Output of a DFT surrogate for materials that may not exist

According to ML-r2SCAN, dibismuth tritelluride [C2/m, monoclinic] has a r2SCAN gap without the coupling of 0.43 eV.

According to ML-r2SCAN, Y$_{2}$Zn$_{4}$O$_{7}$ [C2, monoclinic] has a r2SCAN gap without the coupling of 2.34 eV.

According to ML-r2SCAN, CsAgTeBr6 [C2/c] has a r2SCAN gap without the coupling of 2.32 eV.

At the ML-r2SCAN level, Fe$_{4}$Ga$_{3}$Mn$_{2}$O$_{12}$ [P$\bar{1}$, triclinic] shows a r2SCAN gap without the coupling of 0.63 eV.

At the ML-r2SCAN level, Na3YSc2Te6 [C2/m] shows a r2SCAN gap without the coupling of 1.18 eV.

At the ML-r2SCAN level, C$_{12}$H$_{9}$NO$_{4}$Se$_{2}$ [P$\bar{1}$, triclinic] shows a r2SCAN gap without the coupling of 2.03 eV.

According to ML-r2SCAN, rhombohedral NdZr3F15 [R3m, no. 160] (remark: 4f levels left out) has a r2SCAN gap without the coupling of 6.71 eV.

According to ML-r2SCAN, In$_{5}$AgCl$_{6}$ [C2/m, monoclinic] has a r2SCAN gap without the coupling of 1.25 eV.

At the ML-r2SCAN level, HfAgCsTe$_{3}$ [P2$_{1}$/m, monoclinic] shows a r2SCAN gap without the coupling of 0.44 eV.

According to ML-r2SCAN, Tb2SiO4Se [Pbcm] (remark: 4f levels left out) has a r2SCAN gap without the coupling of 3.06 eV.

At the ML-r2SCAN level, Cs3Tl3Cr2O11 [Aea2] shows a r2SCAN gap without the coupling of 1.43 eV.

At the ML-r2SCAN level, Sn$_{20}$Na$_{20}$I$_{3}$N$_{4}$O$_{2}$Re [P$\bar{1}$, triclinic] shows a r2SCAN gap without the coupling of 0.52 eV.